Estimated by a model fitted to DFT

Calculations on hexagonal Ta2AlC (0001) covered by hexagonal La10Si8O3 (10-10) with ML-predicted r2SCAN+rVV10 yield a work of separation of 3.24 J m⁻².

With ML-predicted r2SCAN+rVV10, we obtain for Tl(0001) on N-ended Ta2N(−12−11) (ε-Fe2N structure) (remark: this method has passed no lab check, and failed one on pairs that react) a work of separation of 1.37 J m⁻².

Calculations on tetragonal LiOH (001) covered by cubic NdCd (110) with ML-predicted r2SCAN+rVV10 (remark: this method failed a lab check: work of separation) yield a work of separation of 0.61 J m⁻².

Calculations on rhombohedral Sr2NI (0001) covered by orthorhombic IrSi (011) with ML-predicted r2SCAN+rVV10 (remark: this method failed a lab check: work of separation) yield a work of separation of 0.33 J m⁻².